a-Te53Se35Ge12 by ML-r²SCAN+rVV10 (remark: a learned potential made the glass) -> Young modulus 17.0 GPa
a-P2O5-SiO2-Al2O3 (33.3 mol% SiO2 and 10.8 mol% Al2O3, balance P2O5) by ML-r²SCAN+rVV10 (remark: a learned potential made the glass) -> Young modulus 56 GPa
a-Ta2O5-ZrO2-GeO2 (26.4 mol% ZrO2 and 18.6 mol% GeO2, balance Ta2O5) by ML-r²SCAN+rVV10 (remark: a learned potential made the glass) -> Young modulus 93 GPa
a-Al2O3-SiO2-B2O3 (45.9 mol% Al2O3 and 2.2 mol% B2O3, balance SiO2) by ML-r²SCAN+rVV10 (remark: a learned potential made the glass) -> Young modulus 108 GPa
amorphous As33Se67 by ML-r²SCAN+rVV10 (remark: a learned potential made the glass) -> Young modulus 14.0 GPa
amorphous Co41Fe30P29 by ML-r2SCAN meta-GGA (remark: a learned potential made the glass; the modulus is about 15% above a fully relaxed glass's) -> Young modulus 167 GPa
amorphous Ta55Ga25Pb20 oxide by ML-r²SCAN+rVV10 (remark: a learned potential made the glass) -> Young modulus 68 GPa
a-Hf0.55Ti0.25Sc0.2OxNy (N/(N+O) = 0.37) by ML-r²SCAN+rVV10 (remark: a learned potential made the glass) -> Young modulus 156 GPa
a-Si0.94Y0.06OxNy (N/(N+O) = 0.72) by ML-r²SCAN+rVV10 (remark: a learned potential made the glass) -> Young modulus 199 GPa
amorphous Zr31Ge17As9Te43 by ML-r²SCAN+rVV10 (remark: a learned potential made the glass) -> Young modulus 40.6 GPa
amorphous Ti67Pb22Sr11 oxide by ML-r²SCAN+rVV10 (remark: a learned potential made the glass) -> Young modulus 78 GPa
amorphous Si41Al40Zr19 oxynitride with 25% N by ML-r²SCAN+rVV10 (remark: a learned potential made the glass) -> Young modulus 137 GPa
amorphous Y2O3/TiO2-doped HfO2 (5.3 mol% Y2O3 and 3.2 mol% TiO2) by ML-r²SCAN+rVV10 (remark: a learned potential made the glass) -> Young modulus 146 GPa
amorphous B8In6Se86 by ML-r²SCAN+rVV10 (remark: a learned potential made the glass) -> Young modulus 14.7 GPa
a-Sb53Te27Se15Sn5 by ML-r²SCAN+rVV10 (remark: a learned potential made the glass) -> Young modulus 24.9 GPa
a-In2O3-GeO2-Ga2O3 (34.7 mol% GeO2 and 5.8 mol% Ga2O3, balance In2O3) by ML-r²SCAN+rVV10 (remark: a learned potential made the glass) -> Young modulus 102 GPa
Co48Fe32Y20 metallic glass by ML-r2SCAN meta-GGA (remark: a learned potential made the glass; the modulus is about 15% above a fully relaxed glass's) -> Young modulus 97 GPa
amorphous Al74Ir13B13 oxide by ML-r²SCAN+rVV10 (remark: a learned potential made the glass) -> Young modulus 139 GPa
Mg84Al11Ge5 metallic glass by ML-r²SCAN+rVV10 (remark: a learned potential made the glass) -> Young modulus 43.4 GPa
amorphous Al17As71Te12 by ML-r²SCAN+rVV10 (remark: a learned potential made the glass) -> Young modulus 37.2 GPa
a-Sb62Se21Ge17 by ML-r²SCAN+rVV10 (remark: a learned potential made the glass) -> Young modulus 32.1 GPa
a-Se48Sb37In15 by ML-r²SCAN+rVV10 (remark: a learned potential made the glass) -> Young modulus 27.0 GPa
a-Ga2O3-SiO2 (31.9 mol% SiO2, balance Ga2O3) by ML-r²SCAN+rVV10 (remark: a learned potential made the glass) -> Young modulus 99 GPa
a-Se53Y35Ta12 by ML-r²SCAN+rVV10 (remark: a learned potential made the glass) -> Young modulus 60 GPa